Surrogate-model predictions

{"compound": "rhombohedral LaAlO3", "system": "Re_La-Sr_Al pair", "method": "surrogate HSE06", "energy gain upon Re_La(+4) + Sr_Al(+1) → Re_La–Sr_Al(+5) [eV]": -0.09}
{"compound": "wurtzite AlN", "system": "complex of a Co atom at an interstitial site and an extra, interstitial N atom", "method": "ML-HSE06", "Fermi-level-dependent binding energy at mid-gap [eV]": 1.7}
{"compound": "GeO2", "space_group": "P3121", "system": "Y interstitial [+3], α-quartz", "method": "ML-estimated HSE06", "rate-limiting migration barrier [eV]": 0.61}
{"compound": "4H-SiC", "system": "first-neighbour pair formed by a single S atom replacing C and F on the C sublattice", "method": "estimated HSE06", "binding energy (positive if they attract) (Fermi level at the valence band's top) [eV]": -2.06}